# ML estimates for possibly hypothetical materials

Formula  Symmetry  Functional  Remark  Result
amorphous Ti70Fe30 oxide  -  ML-DFT-r2SCAN  a learned potential made the glass  static relative permittivity 27.2
tetragonal MnAgZn₄  P4/mmm, tetragonal  ML-DFT-r2SCAN  -  shear modulus 33.9 GPa